Crystal  Theory  Remark  Work per unit area to separate the interface into two free surfaces [J m⁻²]
rock-salt terbium monotelluride (100) with a cubic calcium oxide (100) overlayer  ML-r2SCAN+rVV10  this method failed a lab check  0.66
hexagonal CaAgP(101̄0) with an orthorhombic YGe₃(001) overlayer  ML-r2SCAN+rVV10  this method failed a lab check  1.69
hexagonal Hf₅Ge₃(0001) with a cubic yttrium oxide (110) overlayer  ML-r2SCAN+rVV10  this method failed a lab check  2.43
monoclinic tantalum pentoxide (110) with a hexagonal cobalt(101̄1) overlayer  ML-r2SCAN+rVV10  this method failed a lab check  1.50